According to ML-DFT-r2SCAN, YNiO2 (Amm2) has an interband contribution to ε_2 at 1.25 eV of 3.2.
According to ML-DFT-r2SCAN, CaLaTi2O6 (Pmn21) has an interband contribution to ε_2 at 1.25 eV of 0.9.
At the ML-DFT-r2SCAN level, ZrNi2AsN (Cmcm) shows an interband contribution to ε_2 at 1.25 eV of 23.
According to ML-DFT-r2SCAN, LaW5Al6 (P3m1) has an interband contribution to ε_2 at 1.25 eV of 31.
According to ML-DFT-r2SCAN, Fe6NiP (R-3m) has an interband contribution to ε_2 at 1.25 eV of 31.
At the ML-r²SCAN+rVV10 level, Ba6Rh2As (C2/m) shows an interband contribution to ε_2 at 1.25 eV of 10.
According to ML-DFT-r2SCAN, Pt5Au4 (Cmmm) has an interband contribution to ε_2 at 1.25 eV of 33.
At the ML-DFT-r2SCAN level, Sr2Pd4InGe3 (P-4m2) shows an interband contribution to ε_2 at 1.25 eV of 24.
At the ML-DFT-r2SCAN level, Tm3Ni4BIrPb3 (P3m1) shows an interband contribution to ε_2 at 1.25 eV of 23.
According to ML-DFT-r2SCAN, HfCrZn11 (C2/m) has an interband contribution to ε_2 at 1.25 eV of 38.
According to ML-DFT-r2SCAN, ZrMn2Au2C (P-43m) has an interband contribution to ε_2 at 1.25 eV of 27.
At the ML-DFT-r2SCAN level, LaPd2Al3 (P6/mmm) shows an interband contribution to ε_2 at 1.25 eV of 15.
According to ML-DFT-r2SCAN, YRhSi (P4/nmm) has an interband contribution to ε_2 at 1.25 eV of 25.
According to ML-DFT-r2SCAN, ScNiAl11 (C2/m) has an interband contribution to ε_2 at 1.25 eV of 59.
At the ML-DFT-r2SCAN level, MgAg5S (P4/mmm) shows an interband contribution to ε_2 at 1.25 eV of 20.
According to ML-DFT-r2SCAN, In15Fe7Co6Ni8 (I4/mcm) has an interband contribution to ε_2 at 1.25 eV of 29.
According to ML-DFT-r2SCAN, Zr5Rh3 (P63/mcm) has an interband contribution to ε_2 at 1.25 eV of 38.
According to ML-DFT-r2SCAN, V2IrCu3 (P4/mmm) has an interband contribution to ε_2 at 1.25 eV of 39.
According to ML-DFT-r2SCAN, Ca2MgAg5 (Pbam) has an interband contribution to ε_2 at 1.25 eV of 20.
At the ML-r²SCAN+rVV10 level, P2Bi (Fmmm) shows an interband contribution to ε_2 at 1.25 eV of 13.
At the ML-DFT-r2SCAN level, ScIr6Ga (P4/nmm) shows an interband contribution to ε_2 at 1.25 eV of 48.
At the ML-DFT-r2SCAN level, MgMnAu2 (P4/mmm) shows an interband contribution to ε_2 at 1.25 eV of 20.
At the ML-DFT-r2SCAN level, HfFeCuSn (F-43m) shows an interband contribution to ε_2 at 1.25 eV of 26.
According to ML-DFT-r2SCAN, CoZr3 (Pmm2) has an interband contribution to ε_2 at 1.25 eV of 38.
At the ML-DFT-r2SCAN level, Sr3Ni2Pb7 (Cmmm) shows an interband contribution to ε_2 at 1.25 eV of 28.
At the ML-DFT-r2SCAN level, Rh2PSb (Pmc21) shows an interband contribution to ε_2 at 1.25 eV of 19.
At the ML-DFT-r2SCAN level, Mn2IrFe2PtZr2 (P-4m2) shows an interband contribution to ε_2 at 1.25 eV of 30.
According to ML-DFT-r2SCAN, SrRhPtGa2 (P4/nmm) has an interband contribution to ε_2 at 1.25 eV of 29.
At the ML-DFT-r2SCAN level, NaCaSi4 (R-3m) shows an interband contribution to ε_2 at 1.25 eV of 5.8.
At the ML-DFT-r2SCAN level, ZrAu4 (Pnma) shows an interband contribution to ε_2 at 1.25 eV of 28.
At the ML-DFT-r2SCAN level, RbTi5Se8 (P42/mmc) shows an interband contribution to ε_2 at 1.25 eV of 7.
At the ML-DFT-r2SCAN level, NiAu2Zn (P4mm) shows an interband contribution to ε_2 at 1.25 eV of 21.